Estimates, from a fitted model

For each compound: ML-estimated highest phonon frequency [cm⁻¹]; ML-estimated enthalpy of formation [eV/atom]; ML-estimated volume per atom [Å³]; ML-estimated θ_D [K]; ML-estimated melting point T_m [K]
K1.9Li0.1WO4, 953 -2.4 18.15 223 1100
BaLi(MnO4)3, 993 -1.6 14.69 287 750
SmSnO3 (Pnma), 623 -2.8 14.45 363 1800
EuO6, 1251 -1.1 14.48 242 610
K5SiSb3, 394 -0.50 36.2 167 940
HgICl, 288 -0.53 34.1 100 520
Fe2SiTe4, 411 -0.21 25.0 177 1000
K3Ca3GaP4 (P63mc), 342 -0.9 27.1 304 1300